Calculated results with some random noise added

compound  space group  system  method  result
SiO2  -  +1 state of Al_i, α-quartz  approximate HSE06  diffusion barrier (along [0 0 1]) 0.97 eV
o-HfO2  Pca21  Ti on Hf's site next to interstitial O  approximate HSE06  thermodynamic -3/-4 level above the valence band 6.01 eV
wurtzite AlN  -  nearest-neighbor pair of Ti in place of one Al atom and Si on the Al site  approximate HSE06  binding energy (attraction positive) for Si_Al(+1) + Ti_Al(-1) + e⁻ → Si_Al–Ti_Al(-1) 0.67 eV
zinc-blende ZnTe  -  Ti on interstitial sites with charge +1, unpaired electrons: 3  approximate HSE06  migration barrier (in all three dimensions) 1.59 eV